Machine-learning estimates, not calculations

- cubic BN, Ru on interstitial sites, q = +1: ML-estimated r2SCAN energy barrier for diffusion (excluding formation) 1.85 eV
- Ni (Fm-3m), Sc on Ni moving with a neighbouring V_Ni, fcc: surrogate r2SCAN activation energy for migration 1.38 eV
- wurtzite AlN, B_int(+1): estimated r2SCAN diffusion barrier 1.24 eV
- CaF2 (Fm-3m), Au migration by the interstitial mechanism, fluorite-type, charge +3: ML-estimated r2SCAN migration enthalpy 2.14 eV
- SrTiO3, Se on interstitial sites, q = +6, tetragonal: ML-estimated r2SCAN migration enthalpy 2.35 eV
- hexagonal La2O3, interstitial Pt atoms carrying total charge +1: estimated r2SCAN kinetic barrier to long-range diffusion 1.13 eV
- ZrO2 (P42/nmc), interstitial Ni [+3], tetragonal: ML-estimated r2SCAN energy barrier for diffusion (excluding formation) 2.37 eV
- ZnO (P63mc), interstitial C atom [-2], wurtzite: ML-predicted r2SCAN long-range migration barrier 1.46 eV
- GaP (F-43m), Cu migration by the interstitial mechanism, zinc-blende, charge +2: estimated HSE06 migration enthalpy 0.57 eV
- GeO2 (P3121), interstitially diffusing Fe [0], α-quartz: ML-predicted r2SCAN rate-limiting migration barrier 0.42 eV
- ZrSiO4 (I41/amd), Br migration by the interstitial mechanism, zircon-type, charge +1: ML-estimated r2SCAN long-range migration barrier 0.27 eV
- WSe2, As_i carrying total charge 0, bulk 2H: estimated HSE06 hopping barrier for long-range diffusion 0.89 eV